We used a machine-learned model to estimate what the named method would give for every value below; these are not calculations or measurements. Some random noise has been added.

ML-HSE06 interstitial trapping energy for one W atom in an interstitial position added to a vacancy decorated with two Te on adjacent substitutional sites in Ge (Fd-3m) (remark: all defects neutral): 2.2 eV.
System: a single Bi atom replacing Ge as a nearest neighbour of an extra Li atom between lattice sites in germanium (remark: all defects neutral); functional: ML-HSE06; binding energy: about 0.0 eV.
Based on ML-HSE06, the trapping energy (energy released when the neutral cluster binds one more neutral interstitial) for an interstitial C atom bound to the Al2V complex in Si (Fd-3m) is estimated at 5.57 eV.
With the ML-HSE06 functional, the pair binding energy (neutral charge states, negative if unbound) for an extra Al atom between lattice sites directly beside one Zn atom in an interstitial position in Ge (Fd-3m) works out to about 0.9 eV.
When an extra Cu atom between lattice sites paired with In on the Si sublattice at nearest-neighbour distance in SiGe, ordered as zinc blende (the real alloy is random) is treated with ML-HSE06, the defect-pair binding energy (all species neutral, positive for attraction) is 1.3 eV.
In the case of Fe on a host lattice site and Te at a site normally held by Ge side by side in Ge, the pair binding strength (energy by which the neutral pair lies below its separate neutral constituents) from ML-HSE06 is 2.1 eV.
For the Na_Ge substitutional defect as a nearest neighbour of Al on the Ge sublattice in SiGe (F-43m), the ML-HSE06 neutral binding energy (referenced to the two isolated neutral defects, positive if pairing is favoured) is 0.84 eV.
For substitutional Se paired with F on a host lattice site at nearest-neighbour distance in Si (Fd-3m), the defect binding energy (pair and separate parts all uncharged, positive means bound) at the ML-HSE06 level of theory is 2.5 eV.
The ML-HSE06 functional places the association energy (energy released on pairing, with all species neutral) for interstitial Au and an interstitial Au atom side by side in SiGe at about 1.50 eV.
The neutral-state binding energy that ML-HSE06 assigns to the C interstitial and one N atom in place of a host Si atom on neighbouring sites in SiGe, ordered as zinc blende (the real alloy is random) is about 2.36 eV.
